Values estimated by a neural network for possibly hypothetical materials (not calculations)

Cu5O2(AsO4)2 (space group P-1), at 300 K by ML-r2SCAN -> isotopically pure lattice thermal conductivity 2.64 W/(m K)
Ba$_3$Sb$_2$Se$_7$ (space group C2/c, #15) by ML-r2SCAN+rVV10 -> mean lattice thermal conductivity with one isotope of each element at 300 K by the Boltzmann equation in r2SCAN 0.56 W/(m K)
BiPSe2S2 (space group R-3), at 300 K by ML-r2SCAN+rVV10 -> isotopically pure lattice thermal conductivity 0.96 W/(m K)
ordered In$_{0.5}$Ga$_{0.5}$S (space group Pnma, #62), temperature: 300 by ML-r2SCAN+rVV10 -> mean lattice thermal conductivity with one isotope of each element at 300 K by the Boltzmann equation in r2SCAN 6.7 W/(m K)
BaVP2O7 (space group Cmce), at 300 K by ML-r2SCAN+U -> isotopically pure lattice thermal conductivity 3.17 W/(m K)
ZnPt$_3$O$_7$ (zinc platinum oxide) (space group Pnma, #62), temperature: 300 by ML-r2SCAN -> mean lattice thermal conductivity with one isotope of each element at 300 K by the Boltzmann equation in r2SCAN 33 W/(m K)
RaSr2Ti2ZnH16 (space group P21), at 300 K by ML-r2SCAN -> isotopically pure lattice thermal conductivity 2.56 W/(m K)
SrMgCl$_4$ (strontium magnesium chloride) (space group P2/c, #13) by ML-r2SCAN+rVV10 -> mean lattice thermal conductivity with one isotope of each element at 300 K by the Boltzmann equation in r2SCAN 1.21 W/(m K)
Rb$_3$Bi$_7$Te$_{12}$ (rubidium bismuth telluride) (space group Cm, #8) by ML-r2SCAN -> mean lattice thermal conductivity with one isotope of each element at 300 K by the Boltzmann equation in r2SCAN 0.54 W/(m K)
Li$_5$Ni$_5$Sn$_2$O$_{12}$ (lithium nickel tin oxide) (space group C2, #5), temp. 300 K by ML-r2SCAN+U -> isotopically pure lattice thermal conductivity 4.6 W/(m K)
NaLuS$_2$ (sodium lutetium sulfide) (space group R$\bar{3}$m, #166), temp. 300 K by ML-r2SCAN+rVV10 -> isotopically pure lattice thermal conductivity 5.2 W/(m K)
CdInAsTe (space group Pmn2$_1$, #31), temperature: 300 by ML-r2SCAN+rVV10 -> mean lattice thermal conductivity with one isotope of each element at 300 K by the Boltzmann equation in r2SCAN 5.1 W/(m K)